Approximate values from a learned model for known or invented materials (not first-principles results):

Calculations on Cu2SiSe2S in Cmc21 with ML-r2SCAN, quasi-harmonic to first order yield a r²SCAN orientation-averaged coefficient of linear thermal expansion at 300 K of 10.9 10⁻⁶/K.